## B3Ga2 [P-1], (011)-oriented surface
ML-RPBE results
energy of adsorption of OH (GGA-RPBE): -0.66 eV

## Fe3Mo6S9Sc [C2/m]
ML-r2SCAN results
formation energy per atom: -0.77 eV per atom

## BiF5 [I4/m], Sn on Bi's site
ML-r2SCAN+rVV10 with HSE06 band edges results
remark: further charges may be stable
(0/−) thermodynamic transition level above the valence band edge: 2.82 eV

## NdSbSe4Ta6 [Pnma]
ML-r2SCAN results
bulk modulus K: 104 GPa

## O6Ta2Te [P4_2/mnm], (110)-oriented surface
ML-r2SCAN results
ionisation energy: 5.82 eV

## Ta2AlC (0001)/ZnGa2O4 (100) contact
ML-r2SCAN+rVV10 with HSE06 band edges results
remark: this method failed a lab check
Schottky barrier to the conduction band: 0.44 eV

## AgCo7Pd7S28 [P4_2/mcm]
ML-r2SCAN+rVV10 results
estimated energy gap: 0.00 eV

## BaCd3Ge9O30Sr8 [P-1], (010)-oriented surface, from the bulk band edges
ML-r2SCAN results
ionisation energy: 6.19 eV

## Ge3OSr5 [P4/ncc], (101)-oriented surface
ML-r2SCAN+rVV10 results
E_vac − EF: 2.57 eV

## CdGeP2 [I-42d], Al on Ge's site
ML-r2SCAN with HSE06 band edges results
remark: further charges may be stable
(0/−) thermodynamic transition level above the valence band edge: 0.01 eV

## Al2BiP [I-42d], point defect H(i)
an ML model of the study of a defect (r2SCAN+rVV10, against HSE06's band edges) results
remark: further charges may be stable
E_f(defect) at EF = (EV + EC)/2 for the most favorable chemical potentials: 1.52 eV

## TaZr5 [Cm]
ML-r2SCAN results
shear modulus μ: 38.8 GPa

## BaZn2S3 [Pc], at 300 K
ML-r2SCAN results
isotopically pure lattice thermal conductivity: 1.17 W/(m·K)

## CsEuBr3 (cesium europium bromide) [Pnma]
ML-r2SCAN+rVV10 results
electron effective mass: 0.42 m_0

## melt-quenched amorphous silicon boron gallium oxide (Si0.52B0.32Ga0.16O1.76)
ML-r2SCAN with HSE06's shift results
remark: a learned potential made the glass; this method failed a lab check
estimated optical gap E_opt from Tauc extrapolation: 6.06 eV

## Cd4S3Se [Pmn2_1], point defect Nd(Cd), growth conditions giving the lowest defect formation energy
ML-r2SCAN+rVV10 with HSE06 band edges results
remark: further charges may be stable
formation energy for EF in the middle of the band gap: 0.49 eV

## monolayer ZrS2 on In(101)
ML-r2SCAN+rVV10 with HSE06 band edges results
remark: this method failed a lab check
Schottky barrier to the conduction band: 0.28 eV

## Cd12Se5Te13 [P2_1], temperature: 300
ML-r2SCAN results
isotope-pure κph at T = 300 K, averaged over directions (BTE, r2SCAN): 1.02 W/(m·K)

## Ga-doped hcp-Co at 450 K
ML-r2SCAN results
grain boundary segregation free energy: -0.17 eV

## BaTa2O6 (barium metatantalate) [Pbam], Ba vacancy hopping, ion charge: 2, path: the easiest
ML-r2SCAN on a learned potential's paths results
migration barrier: 3.22 eV

## KNa2P [Fm-3m]
ML-HSE06 results
estimated energy gap: 1.73 eV

## ZrNi2Si2/β-Ga2O3 (100) contact
ML-r2SCAN with HSE06 band edges results
remark: this method failed a lab check
Schottky barrier to the conduction band: 0.15 eV

## amorphous B0.7Nb0.3O1.8 on GaN
ML-r2SCAN with hybrid band edges results
remark: a learned potential made the glass; this method failed a lab check
electron barrier height: 1.63 eV

## R-3m PtCoO2(0001) on F-43m AlAs(100)
ML-r2SCAN+rVV10 with HSE06 band edges results
remark: this method failed a lab check
Schottky barrier to the conduction band: 1.10 eV